Machine-learning estimates, not calculations

1. SiC (P63mc), Co substituting C and migrating via a C vacancy, q = 0, 4H: ML-r2SCAN long-range migration barrier 4.2 eV
2. BAs (F-43m), Nb in interstitial configuration [+1], zinc-blende: estimated r2SCAN diffusion barrier 2.66 eV
3. zinc-blende ZnTe, interstitially diffusing Nb in charge state +3: ML-estimated r2SCAN hopping barrier for long-range diffusion 1.47 eV
4. ZrSiO4 (I41/amd), palladium migration by the interstitial mechanism, zircon-type, charge +1: ML-estimated r2SCAN migration enthalpy 0.31 eV